# Estimates from a network trained on simulations for known or invented materials (not first-principles results)

When Au(001)/Ti-terminated Ti₂GaC(0001) (211 MAX structure) is calculated with ML-r²SCAN+rVV10 (remark: this method failed a lab check), the ideal work of separation is 4.45 J/m².
When Mg(0001) on YF3(111) (β-YF3 structure) is calculated with ML-r²SCAN+rVV10 (remark: this method failed a lab check), the ideal work of separation is 0.53 J/m².
We ran ML-r²SCAN+rVV10 on Pd(111) on TaN-ended TaN(11−21) (ε-TaN structure) (remark: this method failed a lab check) and found that its ideal work of separation is 3.58 J/m².
We ran ML-r²SCAN+rVV10 on Bi(0001)/LaInO₃(010) (orthorhombic perovskite structure) (remark: this method failed a lab check) and found that its ideal work of separation is 1.33 J/m².
We ran ML-r²SCAN+rVV10 on Tl(0001)/CaZrO₃(001) (orthorhombic perovskite structure) (remark: this method failed a lab check) and found that its ideal work of separation is 0.55 J/m².
When Bi(0001)/ZnAl₂O₄(001) (spinel structure) is calculated with ML-r²SCAN+rVV10 (remark: this method failed a lab check), the ideal work of separation is 0.36 J/m².
We ran ML-r²SCAN+rVV10 on Pt(001)/NbC(110) (rock salt structure) (remark: this method failed a lab check) and found that its ideal work of separation is 4.71 J/m².
We ran ML-r²SCAN+rVV10 on Ca(001)/SnO₂(110) (rutile structure) (remark: this method failed a lab check) and found that its ideal work of separation is 3.12 J/m².
We ran ML-r²SCAN+rVV10 on CuAu(101)/CoSi₂(111) (fluorite structure) (remark: this method failed a lab check) and found that its ideal work of separation is 2.78 J/m².
We ran ML-r²SCAN+rVV10 on Ni(111)/W₂B(101) (CuAl2 structure) (remark: this method failed a lab check) and found that its ideal work of separation is 4.98 J/m².
When Mo(110)/C(111) (diamond structure) is calculated with ML-r²SCAN+rVV10 (remark: this method failed a lab check), the ideal work of separation is 2.91 J/m².
We ran ML-r²SCAN+rVV10 on Cd(0001)/Al-terminated V₂AlC(0001) (211 MAX structure) (remark: this method failed a lab check) and found that its ideal work of separation is 1.46 J/m².
When Cr(110)/Si-terminated Mo₅Si₃(110) (W5Si3 structure) is calculated with ML-r²SCAN+rVV10 (remark: this method failed a lab check), the ideal work of separation is 3.98 J/m².
When Sb(0001) on Ca-ended CaSnO3(010) (orthorhombic perovskite structure) is calculated with ML-r²SCAN+rVV10 (remark: this method failed a lab check), the ideal work of separation is 0.38 J/m².
We ran ML-r²SCAN+rVV10 on CuPd(110)/NbO(110) (niobium monoxide structure) (remark: this method failed a lab check) and found that its ideal work of separation is 3.10 J/m².
When Ga(010)/CaTiO₃(001) (orthorhombic perovskite structure) is calculated with ML-r²SCAN+rVV10 (remark: this method failed a lab check), the ideal work of separation is 0.87 J/m².
We ran ML-r²SCAN+rVV10 on TiAl(101) on Mo2C(101) (ζ-Fe2N structure) (remark: this method failed a lab check) and found that its ideal work of separation is 4.17 J/m².
When Cu(001) on LiCl(001) (rock salt structure) is calculated with ML-r²SCAN+rVV10 (remark: this method failed a lab check), the ideal work of separation is 0.41 J/m².
We ran ML-r²SCAN+rVV10 on Ir(111) on WC-ended W2C(110) (ζ-Fe2N structure) (remark: this method failed a lab check) and found that its ideal work of separation is 4.91 J/m².
When V(110)/B-terminated MgB₂(10−14) (aluminium diboride structure) is calculated with ML-r²SCAN+rVV10 (remark: this method failed a lab check), the ideal work of separation is 4.17 J/m².
When CuPd(110)/Al₂O₃(11−20) (corundum structure) is calculated with ML-r²SCAN+rVV10 (remark: this method failed a lab check), the ideal work of separation is 1.31 J/m².
When Cu(111)/CaSnO₃(001) (orthorhombic perovskite structure) is calculated with ML-r²SCAN+rVV10 (remark: this method failed a lab check), the ideal work of separation is 1.46 J/m².
We ran ML-r²SCAN+rVV10 on Ni(001)/CoSi(001) (FeSi structure) (remark: this method failed a lab check) and found that its ideal work of separation is 4.30 J/m².
We ran ML-r²SCAN+rVV10 on Hf(0001)/Ta₂B(101) (CuAl2 structure) (remark: this method failed a lab check) and found that its ideal work of separation is 4.46 J/m².
When RuAl(110)/WB(110) (α-MoB structure) is calculated with ML-r²SCAN+rVV10 (remark: this method failed a lab check), the ideal work of separation is 4.19 J/m².
When Zn(0001) on CaTiO3(100) (orthorhombic perovskite structure) is calculated with ML-r²SCAN+rVV10 (remark: this method failed a lab check), the ideal work of separation is 0.64 J/m².
We ran ML-r²SCAN+rVV10 on W(110)/Na₂O(110) (antifluorite structure) (remark: this method failed a lab check) and found that its ideal work of separation is 1.71 J/m².
When Ru(0001) on Sn-ended Zr2SnC(0001) (211 MAX structure) is calculated with ML-r²SCAN+rVV10 (remark: this method failed a lab check), the ideal work of separation is 3.65 J/m².
We ran ML-r²SCAN+rVV10 on Sc(0001)/Al-terminated Ti₃AlC₂(0001) (312 MAX structure) (remark: this method failed a lab check) and found that its ideal work of separation is 3.03 J/m².
When Al₃Sc(111)/MoO₂(−101) (tugarinovite structure) is calculated with ML-r²SCAN+rVV10 (remark: this method failed a lab check), the ideal work of separation is 2.26 J/m².
When Pb(001)/IrO₂(100) (rutile structure) is calculated with ML-r²SCAN+rVV10 (remark: this method failed a lab check), the ideal work of separation is 1.92 J/m².
We ran ML-r²SCAN+rVV10 on Au(001)/LiF(110) (rock salt structure) (remark: this method failed a lab check) and found that its ideal work of separation is 0.51 J/m².